| crystal | space group | method | remark | predicted band gap Eg [eV] |
|---|---|---|---|---|
| MgTeO3 | P21/m, monoclinic | ML-DD-r²SCANH with spin-orbit coupling | - | 5.11 |
| Rb2SrCdBi2 | Pmc21, orthorhombic | ML-HSE06 | - | 0.19 |
| TmPO3 | Pnma, orthorhombic | ML-HSE06 | 4f levels left out | 4.30 |
| C6H10O6N2Al | P2/c, monoclinic | ML-HSE06 | - | 5.08 |
| Ba2GeO2S2 | P21/m, monoclinic | ML-HSE06 | - | 4.12 |
| Na2ScOsO6 | C2/m, monoclinic | ML-HSE06 | - | 0.17 |
| Ba2V5O8(CaO4)4 | Cm, monoclinic | ML-HSE06 | - | 2.01 |
| In3Ag10B2F26 | C2/m | ML-HSE06 | - | 0.14 |
| C16Cl11F3O | P-1, triclinic | ML-HSE06 | - | 3.63 |
| K2RuVO6 | Fm-3m | ML-HSE06 | - | 1.13 |
| Mn9Te2F16 | Pnnm, orthorhombic | ML-HSE06 | - | 2.61 |
| ordered RbLaTa0.5Nb0.5O4 | C2/c, monoclinic | ML-HSE06 | - | 0.90 |